# Machine-learning estimates (not first-principles results)

Crystal, Symmetry, System, Functional, Result
scandium iron germanide (ScFeGe), #62, (210)-oriented surface, ML-RPBE, adsorption energy of CO calculated with the RPBE functional -1.69 eV
VMo5Al2 intermetallic, #115, (110)-oriented surface, ML-RPBE, DFT-RPBE adsorption energy E_ads of O -1.59 eV
LuCu2Si2AsSe2, Cm, (021) surface, "ML-BEEF-vdW, on RPBE's structures", HCOO adsorption energy (BEEF-vdW) -2.16 eV
RhGa2 intermetallic, #139, (110)-oriented surface, ML-RPBE, DFT-RPBE adsorption energy E_ads of H 0.08 eV
tantalum sulfide (Ta2S5), #63, (023)-oriented surface, an ML model of the study of adsorption in HSE06 (starting from r²SCAN's structures), ΔE_ads(CO) at the HSE06 level -0.36 eV
lead platinum telluride (PbPtTe), #198, (201)-oriented surface, an ML model of the study of adsorption in HSE06 (starting from r²SCAN's structures), ΔE_ads(NH3) at the HSE06 level -0.78 eV
FeGaB, Cmmm, (100) surface, an ML model of the study of adsorption in HSE06+D4 (starting from r²SCAN's structures), adsorption energy ΔE_S calculated with HSE06+D4 -1.40 eV
AgAl2 intermetallic, #65, (131)-oriented surface, ML-RPBE, DFT-RPBE adsorption energy E_ads of O -1.51 eV
nickel silicide (Ni11Si5), #186, (0001)-oriented surface, ML-RPBE, DFT-RPBE adsorption energy E_ads of H -0.48 eV
Ti4BAl2, #69, (001)-oriented surface, an ML model of the study of adsorption in HSE06+D4 (starting from r²SCAN's structures), adsorption energy ΔE_H calculated with HSE06+D4 -1.23 eV
Fe5Co6Ga intermetallic, #71, (001)-oriented surface, ML-RPBE, DFT-RPBE adsorption energy E_ads of O -0.40 eV
yttrium ruthenium rhodium phosphide (YRuRhP2), #119, (116)-oriented surface, "ML-BEEF-vdW, on RPBE's structures", H adsorption energy (BEEF-vdW) -0.32 eV
MoN (molybdenum mononitride), #194, (10-11)-oriented surface, ML-RPBE, DFT-RPBE adsorption energy E_ads of C 1.89 eV
barium iridium silicide (BaIr2Si2), #139, (001)-oriented surface, an ML model of the study of adsorption in HSE06 (starting from r²SCAN's structures), E_ads(H) from HSE06 -0.08 eV
hafnium chromium carbide (Hf2Cr2C3), #12, (31-1)-oriented surface, ML-RPBE, adsorption energy of OOH calculated with the RPBE functional 2.23 eV
MnCo3Al3 intermetallic, #166, (01-12)-oriented surface, "ML-BEEF-vdW, on RPBE's structures", H adsorption energy (BEEF-vdW) -0.55 eV